These calculated values have been blurred a little, so none is exact.

With approximate DFT-r2SCAN, the conduction-band offset (In0.5Al0.5As minus InP) for the interface of In0.5Al0.5As on InP(001) is 0.26 eV.
With exchange and correlation described by approximate HSE06 + spin-orbit coupling, the conduction-band offset (In0.9375Al0.0625As0.1875P0.8125 minus InP) for InP/In0.9375Al0.0625As0.1875P0.8125, coherently strained to (001)-oriented InP is 0.05 eV.
In approximate r2SCAN with HSE06 band edges, the hole barrier height associated with Co3Ir on amorphous ZrO2 (remark: a learned potential made the glass; doubtful) is about 3.35 eV.
The approximate DFT-HSE06 functional places the pairing energy for neutral defects (positive means attraction) for C on O's site next to Sr on Hf's site in monoclinic HfO2 (P21/c) (remark: the host may rearrange around Sr_Hf(0)) at about 5.25 eV.
This section concerns the Ge/Si(110) heterojunction with Cl incorporated interstitially at the interface (2D concentration of 1.59×10¹⁴ atoms per cm²) (remark: another sort of site lies lower), whose impurity energy at the interface relative to the Ge interior in approximate DFT-r2SCAN is 0.0 eV.
The pairing energy for neutral defects (positive means attraction) for Mg on Ga's site next to Mg on Ga's site in zinc-blende GaAs (F-43m), according to approximate DFT-HSE06, is about -0.06 eV.
Question: For Mg2Sn(111) [Fm-3m] deposited on OsAl2(101) [I4/mmm], what is the W_sep in approximate r2SCAN+rVV10? Answer: 1.56 J m-2.
With approximate HSE06 + spin-orbit coupling, the conduction-band offset (GaSb minus In0.4375Al0.4375Ga0.125Sb) for In0.4375Al0.4375Ga0.125Sb/GaSb, coherently strained to (001)-oriented GaSb is -0.30 eV.
The value we adopt for the approximate r2SCAN+rVV10 W_sep of LaYO3(100) [Pnma] deposited on BaZrO3(110) [Pm-3m] is 2.6 J m-2.
The entry for the GeTe(110) [Fm-3m]/BAs(110) [F-43m] heterojunction records the approximate r2SCAN+rVV10 with HSE06 band edges conduction-band offset (GeTe minus BAs) as about -1.4 eV.
Within the approximate r2SCAN+rVV10 with HSE06 band edges approximation, the valence-band offset (SiC minus AlGa3N4) for the 4H SiC(11-20)/AlGa3N4(010) [Cm] [wurtzite (11-20)] heterojunction takes the value about 1.08 eV.
The predicted (+5/+4) charge transition level above the VBM for the nitrogen–calcium complex (N_O–Ca_Hf) in monoclinic HfO2 (remark: the host may rearrange around Ca_Hf–N_O(+5); Ca_Hf–N_O(+5) may not be converged; the host may rearrange around Ca_Hf–N_O(+4); Ca_Hf–N_O(+4) may not be converged), using approximate DFT-r2SCAN, is about -0.36 eV.
